Machine-learning estimates for materials that may not exist:

| crystal | functional | remark | predicted Tauc gap [eV] |
|---|---|---|---|
| non-crystalline Si0.9Zr0.05Ga0.05Ox | ML-r2SCAN with HSE06's shift | a learned potential made the glass; this method failed a lab check | 6.28 |